Within ML-r²SCAN+rVV10 shifted to the HSE06 gap, Cs2ThI8 [C2/m] is found to have a refractive index n (λ → ∞) of 2.04.
Sr8Cr3PtO16 [I422, No. 97] was studied in ML-r²SCAN+U shifted to the HSE06 gap, where its refractive index n (λ → ∞) equals 2.30.